Approximate values from a learned model for known or invented materials (not simulated directly)

When paired Gd-on-O and O-on-Gd antisites in Gd₅OSn₃ (#38) (charge: 0) is calculated with ML-r2SCAN, the energy to exchange two nearby atoms is 6.1 eV.

When Ca₂O₈Sn₃ (#12) is calculated with ML-r2SCANh (remark: without LO-TO splitting), the top optical phonon is 649 cm⁻¹.

We ran ML-r2SCAN+rVV10 on the (0001) surface of FeAsO3 (P6322) and found that its ionization potential is 5.6 eV.

When RuSe₃Y₄ (#65) is calculated with ML-r2SCAN, the plasma frequency is 2.5 eV.

We ran ML-r2SCAN+rVV10 on CoSb₄Yb₂ (#115) and found that its energy of formation is -0.6 eV per atom.

When AgPd₂Zr₂ (201) (#127) is calculated with ML-r2SCAN, the work function is 3.9 eV.

When GdSi on ZnS(001) is calculated with ML-r2SCAN, the interface energy is -1.1 J/m².

We ran ML-r2SCAN+rVV10 with HSE06 band edges on V_{Se} in Mo₃Se₈Zr (#187) (in the growth regime where the defect forms most readily) (remark: further charges may be stable) and found that its formation energy with Fermi level in mid gap is 2.0 eV.

When Si0.28125Ge0.71875/GaAs0.25P0.625Sb0.125 on In0.375Al0.625As(001) is calculated with ML-HSE06 + SOC (remark: this method failed a lab check), the hole barrier from the first layer into the second is 0.3 eV.

We ran ML-r2SCAN and r2SCAN+rVV10 on In₃Nd₂ScSe₆ (#12) and found that its electronic permittivity is 9.

When KN₂Sb (100) (#122) is calculated with ML-r2SCAN, the surface energy is 1.0 J/m².

When Co₂GaNb₂Sb (#122) is calculated with ML-r2SCAN, the bulk modulus is 178 GPa.

When Mg2TiSnO6 (R3) is calculated with ML-r2SCAN (remark: without LO-TO splitting), the top optical phonon is 726 cm⁻¹.

When the (010) surface of Ba2MgP2 (Ibam) is calculated with ML-r2SCAN, the adsorption energy of H2O by r2SCAN is -0.6 eV.

We ran ML-r2SCAN on CaSi2P3 (Imm2) and found that its bulk modulus is 64 GPa.

We ran ML-r2SCAN+rVV10 on a bismuth dioxide (111) (C2/c)/copper(100) (Fm-3m) junction, fit 3 (remark: this method failed a lab check) and found that its work of separation is 2.4 J/m².

When neutral V_{Y} in As₅HfY₃ (#193) (in the yttrium-rich limit) is calculated with ML-r2SCAN+rVV10, the defect formation energy is 4.9 eV.

When VH2 on ZnSe(001) is calculated with ML-r2SCAN, the interface energy is 1.0 J/m².

When N on Se's site in Mg3TeSe2 (Cc) is calculated with ML-HSE06 (remark: further charges may be stable), the transition level above valence band (+1/0) is 0.3 eV.

We ran ML-r2SCAN on neutral V_{Sb} in CuSbTb₄ (#124) (in the antimony-rich limit) and found that its defect formation energy is 3.5 eV.

When RbBa2NaSe4O (P21) is calculated with ML-HSE06, the electronic permittivity is 4.3.

When AuLi₂NaO₂ (#143) is calculated with ML-r2SCAN, the hole mass is 2.6 m_e.

When Zn_{Se} in Se₄Y₂Zn (#62) is calculated with ML-HSE06 (remark: further charges may be stable), the transition level above valence band (0/-1) is 2.6 eV.

When the Sc₃CoC₄/c-BN(001) interface is calculated with ML-r2SCAN, the interface energy is 2.4 J/m².